Estimates, from a fitted model

For each compound: ML-estimated bulk modulus [GPa]; ML-estimated formation enthalpy [eV per atom]; ML-estimated highest phonon frequency [cm⁻¹]; ML-estimated Debye θ [kelvins]; ML-estimated Young's modulus [GPa]
VGeTe: 44.3 -0.36 279 247 80
LiC2BrCl8: 8.6 -0.57 1068 163 10.8
Au<sub>4</sub>Cd<sub>2</sub>Gd: 104 -0.47 175 170 78
TaPbAu<sub>2</sub>: 131 -0.06 143 136 78
Cu(GaF<sub>4</sub>)F (C2/c, no. 15): 44.6 -2.47 685 390 86
SH<sub>14</sub>EuC<sub>4</sub>O<sub>8</sub>F<sub>2</sub>: 22.2 -1.15 3242 326 29.2
Be<sub>4</sub>HgGe<sub>2</sub>H<sub>2</sub>S<sub>10</sub>: 42.6 -0.68 1382 319 63
KCaF<sub>3</sub>: 50 -3.74 376 419 70